Approximate values: calculated results with some random noise added.

At the approximate r2SCAN level, the ΔE_seg (deepest site) for lithium in gold at 500 K is about -0.33 eV.
The value we adopt for the approximate HSE06 association energy (isolated defects minus complex) for neutral pair from neutral constituents of a pair made of a N atom occupying an O lattice site and a B atom occupying a Si lattice site in alpha-quartz O₂Si (No. 154) is 1.85 eV.
In approximate HSE06, the association energy (isolated defects minus complex) for n-type limit, E_F = E_c associated with a pair made of a F atom occupying an O lattice site and an As atom occupying a Si lattice site in α-quartz O₂Si is about 0.71 eV.
At the approximate r2SCAN level, the energy of segregation per defect for the second variant of the Σ17(530) grain boundary in tungsten with boron occupying interstice 1 and carbon occupying interstice 2 is about -3.76 eV.
The approximate r2SCAN with HSE06 band edges prediction for the Φ_Bp of a Ta₂Co/AlN (0001) stack (remark: this method failed its lab check) is 2.5 eV.
If approximate r2SCAN (VASP, on a learned potential's structure, cutoff ev: 450, mesh ang: 32, semicore: True) is used for the Ru(101̄1) GB with C_i at site 1, the resulting energy of segregation per defect is -0.62 eV.
Property: metastable E(4+/5+) - E_VBM; system: F on O's site next to N on O's site in ZrSiO4 (I41/amd) (remark: F_O–N_O(+5) may not be converged; the host may rearrange around F_O–N_O(+5)); approximate HSE06 value: about 1.14 eV.
If approximate HSE06 + SOC is used for the junction between InAs and Al₀.₈₁₂₅Ga₀.₁₈₇₅As₀.₀₆₂₅Sb₀.₉₃₇₅, strained to GaSb (110), the resulting conduction-band edge of the second layer above that of the first layer is 1.4 eV.
The approximate r2SCAN data give the E(solute at interface) − E(solute in bulk GaAs) for Bi in place of As or P at the interface of In0.5Ga0.5P on GaAs(001) (0.78×10¹⁴ per cm²) as about -0.1 eV.
Estimated association energy (isolated defects minus complex) for neutral pair from neutral constituents for Ge on Ga's site next to Hf on Ga's site in beta-Ga2O3 (C2/m) (approximate HSE06): -0.9 eV.
Method: approximate r2SCAN; property: metastable acceptor ionization energy (−/0); structure: a pair made of an Y atom occupying an Al lattice site and a F atom occupying an O lattice site in sapphire (Al₂O₃); value: 6.1 eV.
Approximate PBE0 predicts the association energy (isolated defects minus complex) for (Al_Ge–Ga_Ge)²⁻ formed from Al_Ge⁻ + Ga_Ge⁻ for Al on Ge's site next to Ga on Ge's site in rutile GeO2 (P42/mnm) to be about -0.60 eV.
